{"formula": "antimony", "sg": "R-3m", "case": "Ga at infinite dilution", "xc": "ML-r²SCAN+rVV10", "impurity solution energy relative to its pure element [eV]": 0.24}
{"formula": "AgBiCa3Na", "sg": "I-42m", "xc": "ML-PBEsol+SOC", "intrinsic resistivity at 300 K [μΩ·cm]": 63}
{"formula": "In2CrO6", "sg": "C2/c", "case": "(001) surface, from the bulk band edges", "xc": "ML-DFT-HSE06", "VBM depth below vacuum [eV]": 8.44}
{"formula": "Fe4Cr5", "sg": "I4/mmm", "case": "(109) surface", "xc": "ML-DFT-r2SCAN", "surface energy σ [J/m²]": 2.45}